A fitted model's guesses.

Task: estimate the ML-r2SCAN+rVV10 result for an In(101)/anti-CdI2-type Nb2C(0001) stack (remark: this method failed a lab check).
Answer: W_sep 3.12 J/m^2

Q: What does ML-r2SCAN with HSE06's shift give for a-SrO–ZrO2–Ta2O5 (44.6 mol% SrO, 41.1 mol% ZrO2, 14.3 mol% Ta2O5) (remark: a learned potential made the glass; this method failed a lab check)?
A: The predicted Tauc gap is 5.18 eV.

Q: What does ML-HSE06 with spin–orbit coupling give for an InxGa1−xSb (x = 0.1875)/Al0.625Ga0.375As0.375Sb0.625 heterostructure on GaP(110) (remark: this method failed a lab check)?
A: The CBO (second layer relative to the first layer) is 0.12 eV.

Q: What does ML-r²SCAN give for LiLaGaPt2W2 (Cm, no. 8)?
A: The predicted band gap is 0.00 eV.

Task: estimate the ML model of a dielectric-dependent hybrid with spin–orbit coupling result for SrHfO3/BaHf0.5Sn0.5O3 on SrTiO3(001) (remark: this method failed a lab check).
Answer: CBO (second layer relative to the first layer) 0.41 eV

Task: estimate the ML-r2SCAN+rVV10 result for ZrTe(10-11) (P-6m2) deposited on Ba2ZnO3(010) (C2/c) (remark: this method failed a lab check).
Answer: W_sep 1.01 J/m^2

Task: estimate the ML-r²SCAN result for largely disordered MgV/a-Al2O3, with 2 O/nm² at the interface (remark: a learned potential made the glass; this method failed a lab check).
Answer: effective work function (EWF) 3.25 eV

Task: estimate the ML model of a dielectric-dependent hybrid with spin–orbit coupling result for PbTiO3/SrZrO3 on BiScO3(001) (remark: this method failed a lab check).
Answer: CBO (second layer relative to the first layer) 2.00 eV

Q: What does ML-r2SCAN+rVV10 give for KLuBeSe3(1 3 1) surface (Cmcm, no. 63)?
A: The VBM depth below vacuum is 5.29 eV.

Task: estimate the ML-r2SCAN+rVV10 result for Ba2MgIn2As4 (C2/m, no. 12) (remark: without LO-TO splitting).
Answer: highest optical phonon frequency at Γ 247 cm^-1

Q: What does ML-HSE06 with spin–orbit coupling give for a GaAs1−xSbx (x = 0.375)/MgSe heterostructure on In0.75Al0.25As(001) (remark: this method failed a lab check)?
A: The VBO (first layer relative to the second layer) is 2.20 eV.

Task: estimate the ML-r2SCAN+rVV10 result for Cmcm TiSi2(021) on Ama2 Sr2GeSe4(100) (remark: this method failed a lab check).
Answer: W_sep 0.63 J/m^2

Q: What does ML-r2SCAN+rVV10 give for Ba4P6N12S (P21/c)?
A: The predicted band gap is 4.19 eV.

Q: What does ML-r2SCAN with HSE06 band edges give for the c-BN(001)–Ni2In interface (remark: this method failed a lab check)?
A: The E_c − E_F at the interface is 3.43 eV.

Task: estimate the ML-r²SCAN result for Sc2TaTi2N5 (P4/mmm, no. 123).
Answer: E_form -1.89 eV per atom

Task: estimate the ML model of the study of adsorption in HSE06 (starting from r2SCAN's structures) result for Lu3Fe5O12(1 1 0) surface (Ia-3d, no. 230).
Answer: HSE06-calculated hydrogen adsorption energy ΔE_H -1.88 eV

Task: estimate the ML-r²SCAN result for Tl3In/a-ZrO2, with 4.5 O/nm² at the interface (remark: a learned potential made the glass).
Answer: ideal work of separation with unrelaxed surfaces 2.45 J/m^2

Task: estimate the ML-r²SCAN result for the (01-11) surface of Ru3Al2Co (P-3m1).
Answer: work function Φ 4.50 eV

Q: What does ML-r2SCAN with HSE06 band edges give for the Si(100)–Ta3B4 interface (remark: this method failed a lab check)?
A: The E_c − E_F at the interface is 0.49 eV.

Task: estimate the ML-r2SCAN+rVV10 with HSE06 band edges result for an Al(111)/ZrO2(−111) (baddeleyite type) stack.
Answer: E_c − E_F at the interface 1.10 eV

Task: estimate the ML-r²SCAN result for amorphous Si58Hf33Al9 oxide (remark: a learned potential made the glass).
Answer: ε_s 7.25

Q: What does ML-HSE give for Cu2Mn(PO4)2 (P-1)?
A: The high-frequency dielectric constant is 3.29.

Task: estimate the ML-r²SCAN result for As3SbO7 (P-1).
Answer: electronic part of the relative permittivity at the r²SCAN level 3.84

Q: What does ML-r²SCAN give for Pd2Mg5 (P63/mmc)?
A: The electrical resistivity at 300 K is 9.4 micro-ohm cm.

Q: What does ML-HSE give for ZrTa2O7 (Pnna, no. 52)?
A: The high-frequency dielectric constant is 4.50.

Task: estimate the ML-r2SCAN+rVV10 with HSE06 band edges result for a SrCaGe(001) (Pnma)/As2Se3(010) (P2_1/c) stack.
Answer: VBO (film relative to the substrate) 0.90 eV

Q: What does ML-r²SCAN give for Co49Fe38B13 metallic glass (at.%) (remark: a learned potential made the glass; the modulus is about 15% above a fully relaxed glass's)?
A: The modulus of elasticity is 166 GPa.

Task: estimate the ML model of a dielectric-dependent hybrid with spin–orbit coupling result for a LaScO3/KTaxSb1−xO3 (x = 0.5) heterostructure on PrScO3(001) (remark: this method failed a lab check).
Answer: VBO (first layer relative to the second layer) 0.30 eV

Task: estimate the ML-r2SCAN+rVV10 on a learned potential's paths result for vacancy-mediated O self-diffusion in Sr4Ga2Cu4Te2SO10 (C2, no. 5) (ion charge: 1, path: the easiest).
Answer: migration energy 0.62 eV

Task: estimate the ML-r²SCAN result for K3GeO3(BrH2) (P-1, no. 2).
Answer: hole effective mass 12.7 m_0

Q: What does ML-r2SCAN and HSE06 give for LuInF6 (Pmn21)?
A: The low-frequency dielectric constant is 7.1.

Q: What does ML-r2SCAN with HSE06 band edges give for Nb3Sb on 3C-SiC(110) (remark: this method failed a lab check)?
A: The E_c − E_F at the interface is 0.40 eV.